ML estimates for real and hypothetical materials

With ML-r2SCAN+rVV10 with HSE06 band edges, we obtain for the K (110)/YAlO3 (001) interface an electron barrier height of 2.45 eV.

Calculations on Mg12F23Cl (#1) with ML-DFT-HSE06 yield an estimated band gap E_g of 7.94 eV.

Calculations on V3Pd4P4 (Pm) with ML-DFT-r2SCAN yield an intraband plasma frequency of 1.53 eV.

Calculations on the (110) surface of Hg3CaSe4 (#31) with ML-DFT-r2SCAN yield a VBM depth below vacuum of 5.77 eV.

With ML-DFT-r2SCAN, we obtain for W3V2In3 (#71) a shear modulus μ of 61 GPa.

Calculations on WCaSr2O6 (#20) with ML-DFT-r2SCAN (remark: without LO-TO splitting) yield a top zone-centre optical mode of 844 1/cm.

With ML-DFT-r2SCAN, we obtain for Cu7Hf2 (#12) an intraband plasma frequency of 3.75 eV.

With ML-DFT-HSE06, we obtain for the (101) surface of Sr4P2O (#139) (from the bulk band edges) a VBM depth below vacuum of 2.63 eV.

With ML-r2SCAN+rVV10 with HSE06 band edges, we obtain for CrB-type NiB (110) on a cubic InP (110) substrate (remark: this method failed a lab check) an electron barrier height of 0.45 eV.

With ML-r2SCAN+rVV10 with HSE06 band edges, we obtain for hexagonal Tc (0001) on an orthorhombic Ag2SO4 (001) substrate (remark: this method failed a lab check) an electron barrier height of 1.05 eV.

Calculations on the trigonal Nd2O2S (0001)/cubic Si (111) interface with ML-r2SCAN+rVV10 with HSE06 band edges (remark: 4f levels left out) yield a valence-band edge of the film above that of the substrate of -2.37 eV.

With ML-HSEsol, we obtain for Cu6Hf2KCs5O10 (#164) an estimated band gap E_g of 3.42 eV.

With ML-r2SCAN+rVV10, we obtain for the point defect V_Sb (q = 0) in Pd2SbN2 (#194) (Sb-rich) a defect formation energy of 1.50 eV.

Calculations on Ni3MgYSe4 (#99) with ML-DFT-r2SCAN yield a formation energy from the elements of -0.86 eV per atom.

Calculations on Zn5Gd (#63) with ML-DFT-r2SCAN yield a formation energy from the elements of -0.31 eV per atom.

Calculations on Zn2SeO3F2 (#62) with ML-DFT-r2SCAN (remark: without LO-TO splitting) yield a top zone-centre optical mode of 818 1/cm.